Estimates, from a fitted model

# ML-estimated characteristic Debye temperature [K]; ML-estimated thermal conductivity λ [W m⁻¹ K⁻¹]; ML-estimated Young's modulus [GPa]
S0.9Te0.1, 180 1.32 19
SiW3, 440 35.0 410
PtTi5S8, 360 1.45 110
CsAu2As2, 130 3.38 34
Na4Hf1.5Zr0.5Ge3O12 (R-3c, no. 167), 420 2.51 110
CeIrPb5, 140 11.8 61
AsSn2Ni, 260 29.7 110
Ti0.86Ga0.14, 410 9.0 130
CeGdAl, 200 5.2 67
MnTc2SeO10, 280 1.68 49
BaCd2Bi2, 150 1.20 44
Ca2ZnO3, 520 3.93 160
BaGd0.03La0.97CuTe3, 180 0.89 48
Ce2Rh7, 260 26.6 160
Zr6FeS2, 340 8.7 180
ZnSGe3, 300 3.28 80
Sb3Ru, 270 4.72 140
Sr8In19.08Si26.92, 290 7.4 78
Zr4Ti2O, 290 7.6 140
Ni0.92Fe0.08Si, 500 31.1 210
YAgAs2, 280 17.6 110
SrSiP, 350 6.3 90
Mg2BPt3 (P4332, no. 212), 270 34.4 160
Nb3Si7, 690 25.3 360